ML estimates for known or invented materials

At the ML-r²SCAN level, PtAuSi$_3$ (space group C2/m) shows an imaginary part of the dielectric constant due to interband transitions at 3 eV of 15.1.
At the ML-r²SCAN level, v$_{Ge}^{0}$ in Sr$_2$Cu$_3$Ge$_5$ (space group Ibam) shows a M$_{tot}$(with vacancy) − M$_{tot}$(pristine) of -0.001 μB.